README: all listed values are machine-learned estimates of what the stated method would give and should not be cited as calculations or measurements. Some random noise has been added.

What does ML-estimated r2SCAN give for the relaxed film-substrate work of separation of Re(0001) bonded to HfO₂(101) (tetragonal zirconia structure) with 13.4 atoms/nm² of H in between (remark: not checked against measurements)? 0.12 J/m2.
ML-estimated r2SCAN predicts the relaxed work of adhesion for Al(001) deposited over H impurities at 1.1e15 cm⁻² on MgO(001) (rock salt structure) (remark: not checked against measurements) to be about 0.0 J/m2.
The separation energy per unit area (after relaxation, impurity kept on the side that minimizes the energy) obtained with ML-estimated r²SCAN+rVV10 for the Ag(001)/Nb₂O₅(111) (B-type pentoxide structure) boundary decorated with 1.3e15 B atoms per square centimetre (remark: this method failed a lab check: a work of adhesion's change between two substrates) is 1.10 J/m2.
Method: ML-estimated r²SCAN+rVV10; property: impurity-modified work of separation; structure: Mo(110) on Mo-terminated SrMoO₃(001) (cubic perovskite structure) with C at 1 monolayer coverage between them (remark: this method has passed no lab check, and failed one on pairs that react); value: 2.0 J/m2.
For a system consisting of the Ag(111)/N-terminated Ta₂N(112̄1) (ε-Fe2N structure) interface with 7.8e14 H atoms per square centimetre (remark: this method has passed no lab check, and failed one on pairs that react), the ML-estimated r²SCAN+rVV10 interfacial work of separation is 1.41 J/m2.
Checked the ML-estimated r²SCAN+rVV10 impurity-modified work of separation for BaO-terminated BaTiO₃(001) (cubic perovskite structure) coated with Bi(0001), with 9.9e14 atoms/cm² of F at the boundary (remark: this method failed a lab check: a work of adhesion's change between two substrates) and got about 0.93 J/m2.
In the case of Al₃Sc(111) in contact with ZrC(001) (rock salt structure) across an interface containing H impurities at 1.1e15 cm⁻² (remark: this method has passed no lab check, and failed one on pairs that react), the work of separation from ML-estimated r²SCAN+rVV10 is 1.4 J/m2.
Based on ML-estimated r2SCAN, the work of separation (relaxed separated slabs minus the joined interface, per unit area, with the impurity on its preferred side) for Ag(111) in contact with ZrO₂(111) (baddeleyite structure) across an interface containing a sheet density of 1.0e15 F atoms per cm² (remark: not checked against measurements) is estimated at about 1.1 J/m2.
Checked the ML-estimated r²SCAN+rVV10 work of adhesion (energy per area to part the interface into relaxed surfaces, leaving the impurity where the energy is lower) for the Ir(111)-on-Si₃N₄(0001) (α-silicon nitride structure) interface carrying B at an areal density of 3.9 nm^-2 (remark: this method failed its lab check) and got 2.68 J/m2.
Question: For the Ru(0001)/MoO₂(1̄01) (tugarinovite structure) junction incorporating 3.7e14 Cl atoms per square centimetre (remark: not checked against measurements), what is the interfacial work of separation (both surfaces relaxed, impurity retained by the one that binds it more strongly) in ML-estimated r2SCAN? Answer: 0.3 J/m2.
For the Ag(001)-on-TaN(101̄0) (tungsten carbide structure) interface carrying 4.3 H atoms per square nanometre (remark: not checked against measurements), ML-estimated r2SCAN gives the relaxed separation energy per unit area as 0.4 J/m2.
The ML-estimated r²SCAN+rVV10 number for the work of adhesion (energy per area to part the interface into relaxed surfaces, leaving the impurity where the energy is lower) of the Ta(110)-on-Pd₂Si(101̄1) (Fe2P structure) interface carrying B at 3.5 atoms per nm² (remark: this method has passed no lab check, and failed one on pairs that react) is 3.72 J/m2.
